| Compound | Theory | Shortest interatomic distance across the interface [angstrom] |
|---|---|---|
| cubic NaCl(100)/cubic SrTiO3(110) interface | ML-r2SCAN+rVV10 | 2.29 |